Estimated by a model fitted to DFT

wurtzite aluminum nitride, Mn–W defect pair (MnAl–WAl)
functional: ML-predicted HSE06
remark: shallow levels aren't counted
(2+/3+) charge transition level above the VBM: 0.8 eV

low quartz (silica), Y–N defect pair (Y_Si–N_i)
functional: ML-estimated HSE06
remark: shallow levels aren't counted
(0/+) charge transition level above the VBM: 1.92 eV

monoclinic hafnium oxide, Mo–Na defect pair (MoHf–NaHf)
functional: surrogate HSE06
remark: shallow levels aren't counted
(2-/-) charge transition level above the VBM: 3.37 eV

HfSiO4 in I41/amd, Cd on Si's site next to In on Hf's site
functional: ML-predicted HSE06
remark: shallow levels aren't counted
(3-/2-) charge transition level above the VBM: 2.33 eV

hexagonal gallium nitride, F–vacancy defect pair (FN–VN)
functional: ML-predicted HSE06
remark: shallow levels aren't counted
(0/+) charge transition level above the VBM: 2.98 eV

beta-silicon nitride, Mg–Te defect pair (MgSi–TeN)
functional: estimated HSE06
remark: shallow levels aren't counted
(+/2+) charge transition level above the VBM: 0.99 eV

monoclinic zirconia, Nb–Ni defect pair (Nb_Zr–Ni_i)
functional: estimated HSE06
remark: shallow levels aren't counted
(-/0) charge transition level above the VBM: 4.38 eV